# Machine-learning estimates for known or invented materials

Within ML-r2SCAN meta-GGA, La2Pr3Bi5Se5O10 (C2/c) is found to have a shear modulus of 33.4 GPa.

tetragonal Cu<sub>2</sub>CdO<sub>4</sub> (P4<sub>2</sub>/mmc) was studied in ML-r²SCAN+U, where its shear modulus equals 24.4 GPa.

tetragonal Na<sub>4</sub>Li<sub>4</sub>Se (P4/nmm) was studied in ML-r²SCAN+rVV10, where its shear modulus equals 5.9 GPa.

Within ML-r2SCAN meta-GGA, hexagonal Hf<sub>4</sub>CuN<sub>2</sub> (P6<sub>3</sub>/mmc) is found to have a shear modulus of 92 GPa.